A fitted model's guesses (not calculations)

According to ML-r2SCAN with hybrid band edges, a-CaO on top of SiGe (remark: a learned potential made the glass; this method failed a lab check) has a conduction band offset (CaO relative to SiGe) of 1.43 eV. At the ML-r²SCAN level, the ZrPt (101) surface [Pnma] shows a work function Φ of 3.71 eV. At the ML-r²SCAN level, La₄Sb₂As₃ [P2₁/m] shows an estimated band gap of 0.00 eV. At the ML-r2SCAN+rVV10 level, a V₂O₅(001)/AcH₂(111) junction (remark: this method failed a lab check) shows a work of separation W_sep of 3.35 J/m2.